Estimated by a model fitted to DFT

When C49 ZrSi2(001) grown on hexagonal WC(10-11) is calculated with ML-predicted r2SCAN+rVV10, the work of separation is 3.56 J/m².
When Pm-3m HoHg(110) on R-3c Al2O3(01-12) is calculated with ML-predicted r2SCAN+rVV10 (remark: this method failed a lab check: work of separation), the work of separation is 1.68 J/m².
When L12 ThRh3(111) grown on fcc Pt(100) is calculated with ML-predicted r2SCAN+rVV10, the work of separation is 4.23 J/m².
We ran ML-predicted r2SCAN+rVV10 on Pm-3m SrMg(110) on I4/mmm Ca4As2O(101) (remark: this method failed a lab check: work of separation) and found that its work of separation is 0.83 J/m².